Q: What does ML-r²SCAN give for the (001) surface of VNa2O2F3 in Pnma, No. 62 (from the bulk band edges)?
A: The ionization energy is 6.76 eV.

Task: estimate the ML model of a learned potential result for melt-quenched amorphous Ga17As44Se39.
Answer: density 4.57 g/cm³

Q: What does ML-BEEF-vdW, on RPBE's structures give for the (041) surface of YBC in Cmcm, No. 63?
A: The adsorption energy of H by BEEF-vdW is -0.77 eV.

Task: estimate the ML-r²SCAN result for GaC5NH5I3 in P-1, No. 2.
Answer: electronic permittivity 3.33

Q: What does ML-r²SCAN give for Pd9Zr2Ca in P4/mmm, No. 123?
A: The plasma frequency is 3.63 eV.

Task: estimate the ML-r²SCAN result for Ta6BCN4 in Cmc21, No. 36.
Answer: predicted band gap 0.00 eV

Task: estimate the ML-r²SCAN with HSE06's shift result for melt-quenched amorphous B14Te86 (remark: a learned potential made the glass; this method failed a lab check).
Answer: predicted Tauc gap 0.67 eV

Task: estimate the ML-r²SCAN+rVV10 result for La2SrO2N in P-3m1, No. 164.
Answer: formation energy -2.63 eV/atom

Q: What does ML-r²SCAN+rVV10 give for melt-quenched amorphous 27.5Bi2O3·25.2Sc2O3·47.3HfO2 (remark: a learned potential made the glass)?
A: The Young's modulus is 93 GPa.

Q: What does ML-r²SCAN+rVV10 give for Ca2PrSn2Pd3 in R-3?
A: The plasma frequency is 3.08 eV.

Task: estimate the ML-r²SCAN+rVV10 result for a film of AgMg(110) on rutile-structured IrO2(110) (remark: this method failed a lab check).
Answer: work of separation 3.05 J/m²

Task: estimate the ML-r²SCAN result for C8H6N2O5W in I222, No. 23 (at T = 300 K).
Answer: isotopically pure lattice thermal conductivity 1.77 W/(m K)

Q: What does ML-r²SCAN give for the (13-1) surface of In7Ga16SbN24 in Pm?
A: The surface energy is 1.39 J/m2.

Q: What does ML-r²SCAN give for amorphous SiO2/HfO2 with an oxide layer of 50% Ra and 50% Yb (remark: a learned potential made the glass; this method failed a lab check; the HfO2 is largely crystalline)?
A: The threshold shift is -0.773 V.

Q: What does ML-r²SCAN give for VGaMg2N4 in Pmn21, No. 31?
A: The formation energy is -1.00 eV/atom.

Q: What does ML-r²SCAN+rVV10 with HSE06 band edges give for a film of Al(111) on scheelite-structured PbWO4(001)?
A: The electron barrier is 0.95 eV.

Q: What does ML-r²SCAN+rVV10 give for AuInCr4Te8 in C2/m?
A: The plasma frequency is 1.71 eV.

Q: What does ML-r²SCAN with HSE06's shift give for amorphous Nb72P19Ge9 oxide (remark: a learned potential made the glass; this method failed a lab check)?
A: The predicted Tauc gap is 4.23 eV.

Task: estimate the ML-HSE06 result for V3CrMo3AsO20 in C2/c.
Answer: electronic permittivity 4.01

Q: What does ML-r²SCAN+rVV10 give for Os(0001) on B-ended HfB2(0001) (aluminium diboride structure) (remark: this method failed a lab check)?
A: The work of separation is 5.27 J/m².

Q: What does ML-r²SCAN with hybrid band edges give for a film of amorphous Ta0.9Nb0.1O2.5 on InP (remark: a learned potential made the glass; this method failed a lab check)?
A: The electron barrier is 1.71 eV.

Q: What does ML-r²SCAN give for the (11-26) surface of Co3MnGe in R3m, No. 160?
A: The surface energy is 2.07 J/m2.

Q: What does an ML model of a dielectric-dependent hybrid+SOC give for YScO3/NaSbO3 on CaHfO3(001) (remark: this method failed a lab check)?
A: The electron barrier from the first layer into the second is -4.04 eV.

Task: estimate the ML-r²SCAN with HSE06 band edges result for Cr_Al in AlGaO3 in R32, No. 155 (remark: further charges may be stable).
Answer: transition level above valence band (0/-1) 5.88 eV